These calculated values have been blurred a little, so none is exact.

The approximate HSE06 prediction for the binding energy (positive if they attract) (between neutral defects) of the V$_\text{O}$–V$_\text{La}$ pair in rhombohedral AlLaO$_3$ is 7.09 eV.
The table lists the approximate r2SCAN+rVV10 with HSE06 band edges valence offset (film less substrate) for RbErO$_2$(10$\bar{1}$4) (R$\bar{3}$m) on a LiAlSi(110) (F$\bar{4}$3m) substrate (remark: 4f levels left out) as -2.74 eV.
In the case of the N$_\text{O}$–N$_\text{O}$ pair in rutile SnO$_2$ (P4$_2$/mnm, #136), the transition level above valence band (+3/+2) from approximate r²SCAN is 0.43 eV.
Density functional theory with approximate r²SCAN puts the segregation energy at the deepest site for Se solute in Pt at 750 K at -1.27 eV.
Question: For the H$_\text{i}$–La$_\text{Zr}$ pair in monoclinic ZrO$_2$ (P2$_1$/c, #14), what is the transition level above valence band (+1/0) in approximate HSE06? Answer: about 0.75 eV.
